{"compound": "KRbTi6N8", "space_group": "Pmm2", "method": "ML-r2SCAN meta-GGA", "VLT (10 nm film) [%]": 69.3}
{"compound": "BaAu10Ga2", "space_group": "Fmmm", "method": "ML-r2SCAN meta-GGA", "ε′(633 nm)": -15.6}